Machine-learning estimates, not calculations

surrogate DFT-HSE06 predicts that S on C's site next to Zn on Si's site in 4H-SiC (P63mc) (remark: shallow levels aren't counted) has a (+/0) CTL above the VBM of 0.14 eV.
ML-predicted DFT-HSE06 predicts that a pair made of substitutional Ba on the Zr site and a K interstitial in m-zirconia (remark: shallow levels aren't counted) has a (+/-) CTL above the VBM of 1.45 eV.
ML-predicted DFT-HSE06 gives Sn on Si's site next to interstitial Cu in Si2N2O (Cmc21) (remark: shallow levels aren't counted) a (-/3-) CTL above the VBM of 6.26 eV.
ML-DFT-HSE06 gives a pair made of substitutional Cl on the Se site and a Cr interstitial in 2H-tungsten diselenide (#194) (remark: shallow levels aren't counted) a (3+/2+) CTL above the VBM of 0.22 eV.
ML-predicted DFT-HSE06 predicts that a pair made of substitutional S on the O site and substitutional Sc on the Si site in alpha-quartz silica (remark: shallow levels aren't counted) has a (3+/2+) CTL above the VBM of 0.94 eV.
ML-predicted DFT-HSE06 predicts that Ti on Mg's site next to Zn on Mg's site in MgO (Fm-3m) (remark: shallow levels aren't counted) has a (+/0) CTL above the VBM of 4.97 eV.
surrogate DFT-HSE06 predicts that a pair made of substitutional C on the Ga site and substitutional Hf on the Ga site in monoclinic gallium oxide (remark: shallow levels aren't counted) has a (3+/2+) CTL above the VBM of 0.06 eV.
ML-estimated DFT-HSE06 predicts that a pair made of substitutional Sb on the Ca site and a Cr interstitial in alpha-calcium fluoride (remark: shallow levels aren't counted) has a (0/-) CTL above the VBM of 6.67 eV.
ML-predicted DFT-HSE06 predicts that F on O's site next to W on La's site in hexagonal La2O3 (P-3m1) (remark: shallow levels aren't counted) has a (3+/2+) CTL above the VBM of 2.89 eV.
ML-predicted DFT-HSE06 predicts that a pair made of substitutional As on the O site and substitutional P on the In site in bixbyite indium oxide (remark: shallow levels aren't counted) has a (7+/5+) CTL above the VBM of 0.56 eV.
ML-DFT-HSE06 predicts that a pair made of substitutional F on the O site and a native Al interstitial in θ-alumina (remark: shallow levels aren't counted) has a (2+/0) CTL above the VBM of 5.28 eV.
surrogate DFT-HSE06 gives Ge on C's site next to Pd on C's site in C (Fd-3m) (remark: shallow levels aren't counted) a (2+/+) CTL above the VBM of 0.45 eV.